## β-Al0.5In0.25Ga1.25O3–β-Al1.25Ga0.75O3 heterointerface on β-Ga2O3(−201)
an ML model of a dielectric-dependent hybrid + spin-orbit coupling results
remark: this method failed a lab check
hole barrier from the first layer into the second: 0.4 eV

## Ba3In2Sn4 (C2/m)
ML-DFT-r2SCAN results
predicted band gap: 0.0 eV